- HfTeS in P2/m: ML-r2SCAN+rVV10 bulk modulus 30.2 GPa
- Ca (111) deposited on orthorhombic perovskite-type NaTaO₃ (001): ML-r2SCAN+rVV10 (remark: this method failed a lab check) work of separation 1.71 J/m²